Machine-learning estimates, not calculations

When CuPd(110) on YAlO3(010) (orthorhombic perovskite structure) is calculated with estimated r2SCAN+rVV10 (remark: this method failed a lab check: a work of adhesion's change between two substrates), the ideal work of separation is 1.9 J m⁻².
We ran estimated r2SCAN+rVV10 on α-BiNbO₄ (010) covered by fcc nickel (100) (remark: this method failed a lab check: work of separation) and found that its ideal work of separation is 0.73 J m⁻².
We ran estimated r2SCAN+rVV10 on orthorhombic ditungsten carbide (111) covered by fcc cobalt (100) and found that its ideal work of separation is 4.56 J m⁻².
When rhombohedral lanthanum aluminate (011̄2) covered by cubic LaRh₂ (110) is calculated with estimated r2SCAN+rVV10 (remark: this method failed a lab check: work of separation), the ideal work of separation is 1.83 J m⁻².